Values estimated by a neural network for real and hypothetical materials

Q: What does ML-r²SCAN+rVV10 shifted to the HSE06 gap give for C3H2I2O3 (No. 14)?
A: The predicted offset of the absorption onset above the band gap is 0.107 eV.

Q: What does ML-r²SCAN+U+rVV10 shifted to the HSE06 gap give for Cr2W3O12 (R-3)?
A: The predicted offset of the absorption onset above the band gap is 0.023 eV.

Q: What does ML-r²SCAN shifted to the HSE06 gap give for NbK2GeH6 (No. 8)?
A: The predicted offset of the absorption onset above the band gap is 0.136 eV.

Task: estimate the ML-r²SCAN shifted to the HSE06 gap result for Pb3TeO4I2 (Amm2).
Answer: predicted offset of the absorption onset above the band gap 0.433 eV

Q: What does ML-r²SCAN+rVV10 shifted to the HSE06 gap give for CdRb2Br2Cl2 (No. 40)?
A: The predicted offset of the absorption onset above the band gap is 0.105 eV.

Q: What does ML-r²SCAN shifted to the HSE06 gap give for CsSO3F (No. 14)?
A: The predicted offset of the absorption onset above the band gap is 1.182 eV.

Task: estimate the ML-r²SCAN+rVV10 shifted to the HSE06 gap result for Si18H32CuN2O8P2 (No. 2).
Answer: predicted offset of the absorption onset above the band gap 0.300 eV

Task: estimate the ML-r²SCAN+U shifted to the HSE06 gap result for RbNiInF6 (Imma).
Answer: predicted offset of the absorption onset above the band gap 1.088 eV